Rough figures, taken from calculations and perturbed at random.

With approximate r²SCAN, the highest saddle-point energy for solute jumps for diffusion of Cu-site Mo via Cu vacancies in fcc copper (#225) is about 0.74 eV.
In approximate HSE06+SOC, the hole barrier from the first layer into the second layer associated with Al$_{0.3125}$In$_{0.6875}$P/In$_{0.625}$Al$_{0.25}$Ga$_{0.125}$As on InP(001) is -0.46 eV.
Approximate r2SCAN+rVV10 with HSE06 band edges puts the barrier height Φ$_{Bn}$ for an α-Co$_{2}$Si(001) contact to monoclinic V$_{2}$O$_{5}$(001) (remark: this method failed a lab check: a barrier's change between two metals on one substrate) at 0.25 eV.
Here the pairing energy (neutral pair from neutral constituents, energy cost of separating the pair) for Cd-site Ag paired with Cd-site In in sphalerite-type cadmium telluride is given by approximate HSE06 as about 1.72 eV.
For Ge in place of Ga or In at the interface of In0.5Ga0.5P on GaAs(001) (0.78×10¹⁴ per cm²), approximate r²SCAN gives the energy to transfer the dopant from the In$_{0.5}$Ga$_{0.5}$P interior to the interface as about -0.17 eV.
When diffusion of Hf-site Ti via Hf vacancies in monoclinic hafnia (#14, q=-4) is treated with approximate r²SCAN, the highest saddle-point energy for solute jumps is 2.40 eV.
The approximate HSE06 result for the metastable (6+/5+) level's depth below the conduction band minimum of an interstitial N atom paired with an interstitial N atom in monoclinic hafnia (remark: N_i–N_i(+6) may not be converged) is about 5.27 eV.
According to approximate HSE06, the pairing energy ($\mathrm{Ti_{Hf}}^{×}$ + $\mathrm{O_{i}}^{×}$ -> ($\mathrm{Ti_{Hf}}$–$\mathrm{O_{i}}$)$^{×}$, energy cost of separating the pair) for Hf-site Ti paired with interstitial O in hafnia (#29) equals about 0.07 eV.
In approximate HSE06, the (1+/1-) level's depth below the conduction band minimum associated with Hf-site Ta paired with interstitial O in ordered Hf$_{0.5}$Zr$_{0.5}$O$_{2}$ (#7, an ordered alloy) is 3.8 eV.
Q: What is the approximate r2SCAN+rVV10 with HSE06 band edges hole barrier from the film into the substrate for orthorhombic CaNb$_{2}$O$_{4}$(010) covered by orthorhombic MgB$_{7}$(001)? A: about -1.2 eV.
